PbGdO2 (space group R-3m) by ML-r2SCAN meta-GGA => predicted bandgap energy 0.00 eV